1. Ba3RhSe5 [C2/m]: ML-r2SCAN meta-GGA estimated band gap 0.0 eV
2. LiYbGaO6 [P-31c]: ML-r2SCAN meta-GGA estimated band gap 0.0 eV
3. Ca3Cu3P2NO [C2/m]: ML-r2SCAN+rVV10 estimated band gap 0.0 eV
4. TaNbMo2O11 [R-3m]: ML-r2SCAN+rVV10 estimated band gap 2.6 eV
5. Ac2MgHfTe6 [P21/c]: ML-r2SCAN+rVV10 estimated band gap 1.0 eV
6. Li3Ca2In8Sn3Rh2 [R-3]: ML-r2SCAN meta-GGA estimated band gap 0.0 eV
7. Pd7S8 [P-4]: ML-optB86b-vdW estimated band gap 0.0 eV
8. Sc2PTe2 [P-3c1]: ML-rev-vdW-DF2 estimated band gap 0.0 eV
9. Mn3ZnFeO5 [Ibam]: ML-r2SCAN meta-GGA estimated band gap 0.3 eV
10. BaPdTeO6 [P312]: ML-r2SCAN+U estimated band gap 2.2 eV
11. C6H6N4O3Ca [P-1]: ML-r2SCAN+rVV10 estimated band gap 3.8 eV
12. PrZnSi6Ir4C2 [I4/m]: ML-r2SCAN meta-GGA (remark: 4f levels left out) estimated band gap 0.0 eV
13. Ba2Nb2O7 [Cmcm]: ML-TASK estimated band gap 3.4 eV
14. Zn13InP2Ru3 [I-4m2]: ML-r2SCAN meta-GGA estimated band gap 0.0 eV
15. Ba2PtZn6 [P-3m1]: ML-r2SCAN meta-GGA estimated band gap 0.0 eV
16. Lu2Sc4WN8 [Imm2]: ML-r2SCAN meta-GGA estimated band gap 0.6 eV
17. RuNbO5 [Cc]: ML-r2SCAN+rVV10 estimated band gap 0.6 eV
18. La7C2Tl3 [Cmmm]: ML-r2SCAN+rVV10 estimated band gap 0.0 eV
19. Ag5Sn2Ga2 [C2/m]: ML-r2SCAN meta-GGA estimated band gap 0.0 eV
20. copper(II) metasilicate [C2/m]: ML-r2SCAN+rVV10 estimated band gap 1.5 eV
21. K3Sc3ZrS8 [R-3m]: ML-r2SCAN meta-GGA estimated band gap 1.9 eV
22. ZrLaCrVO6 [Pc]: ML-r2SCAN+rVV10 estimated band gap 0.8 eV
23. C14H13ICo2PdS [P-1]: ML-r2SCAN+rVV10 estimated band gap 1.6 eV
24. Nb6N [P4/mmm]: ML-r2SCAN meta-GGA estimated band gap 0.0 eV